Predictions of a model fitted to DFT (not calculations)

## amorphous SiO2/HfO2 stack with an oxide layer whose cations are 75% calcium and 25% actinium
ML-r²SCAN results
remark: a learned potential made the glass; this method failed a lab check; the HfO2 is largely crystalline
threshold shift: -0.830 V